Output of a DFT surrogate for possibly hypothetical materials (not simulated directly):

1. HoInLa2S6 (space group R3), at 300 K: ML-DFT (r2SCAN) lattice thermal diffusivity α_L 1.10 mm²/s
2. Co5Ge5Mo4 (space group I-4): ML-DFT (r2SCAN) max. coupling kt² 0.16 %
3. Mg3PtSc4 (space group P4/mmm): ML-DFT (r2SCAN) imaginary part of the interband dielectric function at 3 eV 7.67
4. C2H8F2CuN4 (space group C2/c): ML-r2SCAN+rVV10 bandgap pressure coefficient α_P -31 meV/GPa
5. CuLa2Ni4Se3 (space group P-4m2): ML-DFT (r2SCAN) Poisson coefficient 0.339
6. GaZn4 (space group Cmcm): ML-DFT (r2SCAN) imaginary part of the interband dielectric function at 1 eV 42.8
7. In4STe5 (space group C2/m): ML-r2SCAN+rVV10 dip reflectivity R_dip 36.4 %
8. Au5OsZn6 (space group Immm): ML-DFT (r2SCAN) imaginary part of the interband dielectric function at 0.5 eV 100
9. Ca3Tc3At3CO14 (space group C2/m): ML-r2SCAN shifted to the HSE06 gap birefringence at 589 nm 0.60
10. BNaS3Sr (space group C2/m): ML-r2SCAN shifted to the HSE06 gap birefringence at 589 nm 0.27
11. Bi6IrO12 (space group P-1): ML-DFT (r2SCAN) predicted E_g^dir 0.60 eV
12. C6H15Cu6NS5 (space group Pca21), at 300 K: ML-r2SCAN+rVV10 heat-capacity-weighted anharmonic phonon linewidth as a percentage of frequency 6.78